Estimates for ideal, clean interfaces

cubic yttrium hexaboride (110)/cubic silver(100) stack | ML-r²SCAN+rVV10 | interface separation energy 1.96 J/m^2
cubic hafnium carbide (100)/trigonal BaMg2As2(0001) stack | ML-r²SCAN+rVV10 (remark: this method failed a lab check: work of separation) | interface separation energy 0.86 J/m^2
P4/nmm ThOS(001) on P21/c NdSe2(100) | ML-r²SCAN+rVV10 | interface separation energy 0.41 J/m^2
cubic aluminum(111)/cubic zirconium carbide (100) stack | ML-r²SCAN+rVV10 | interface separation energy 2.2 J/m^2
cubic TbZn(111)/cubic YbPd(110) stack | ML-r²SCAN+rVV10 | interface separation energy 2.17 J/m^2
cubic Co2FeAl(100)/cubic potassium chloride (100) stack | ML-r²SCAN+rVV10 (remark: this method failed a lab check: work of separation) | interface separation energy 0.44 J/m^2
I4/mmm Ba2SnO4(001) on I-42m Cu2HgGeS4(001) | ML-r²SCAN+rVV10 | interface separation energy 0.57 J/m^2
hexagonal tungsten carbide (11-20)/hexagonal rhodium monotelluride (10-10) stack | ML-r²SCAN+rVV10 | interface separation energy 1.89 J/m^2